Estimated by a model fitted to DFT

| crystal | space group | case | functional | remark | result |
|---|---|---|---|---|---|
| zinc-blende ZnS | F-43m | oxygen at the sulfur position complexed with an interstitial cobalt atom (O_S–Co_i) | ML-HSE06 hybrid DFT | - | E_bind for O_S (q = 0) + Co_i (q = +2) ⇌ (O_S-Co_i) (q = +2) (isolated defects minus complex) 0.29 eV |
| hexagonal GaN | - | beryllium at the gallium position complexed with molybdenum at the gallium position (BeGa–MoGa) | ML-predicted HSE06 hybrid DFT | shallow levels aren't counted | acceptor ionization energy (0/-) 2.95 eV |
| wurtzite AlN | P63mc | tungsten at the aluminum position complexed with interstitial nitrogen (W_Al–N_i) | ML-estimated HSE06 hybrid DFT | shallow levels aren't counted | E(3+/2+) - E_VBM 0.02 eV |
| alpha-Al2O3 | R-3c | B on Al's site next to a vacancy of O | estimated HSE06 hybrid DFT | - | E_bind for B_Al (q = -2) + V_O (q = -2) ⇌ (B_Al-V_O) (q = -4) (isolated defects minus complex) 1.09 eV |
| diamond cubic Si | Fd-3m | B on Si's site next to interstitial Cl | surrogate HSE06 hybrid DFT | - | E_bind for neutral pair from neutral constituents (isolated defects minus complex) 1.84 eV |
| ordered Hf0.5Zr0.5O2 | Pc | lanthanum at the zirconium position complexed with scandium at the hafnium position (LaZr–ScHf), an ordered alloy | estimated HSE06 hybrid DFT | shallow levels aren't counted | E(+/0) - E_VBM 0.65 eV |
| BeO | P63mc | copper interstitial migration, wurtzite, -1 charge state | ML-predicted r2SCAN meta-GGA | - | migration barrier 0.69 eV |
| 4H-SiC | P63mc | Bi on C's site next to interstitial F | surrogate HSE06 hybrid DFT | - | E_bind for Bi_C (q = +1) + F_i (q = +1) ⇌ (Bi_C-F_i) (q = +2) (isolated defects minus complex) 0.5 eV |
| alpha-quartz GeO2 | - | bromine at the oxygen position complexed with an oxygen-on-germanium antisite (BrO–OGe) | ML-estimated HSE06 hybrid DFT | - | E_bind for Br_O (q = +1) + O_Ge (q = -2) ⇌ (Br_O-O_Ge) (q = -1) (isolated defects minus complex) 4.03 eV |
| ferroelectric orthorhombic HfO2 | - | potassium at the hafnium position complexed with an oxygen-site vacancy (KHf–VO) | ML-HSE06 hybrid DFT | shallow levels aren't counted | E(2-/3-) - E_VBM 5.16 eV |
| β-Ga2O3 | - | iron at the gallium position complexed with molybdenum at the gallium position (FeGa–MoGa) | ML-HSE06 hybrid DFT | shallow levels aren't counted | E(2+/+) - E_VBM 2.14 eV |
| cubic BN | - | fluorine at the nitrogen position complexed with rhenium at the boron position (FN–ReB) | ML-predicted HSE06 hybrid DFT | - | E_bind for EF at the CBM (isolated defects minus complex) 3.41 eV |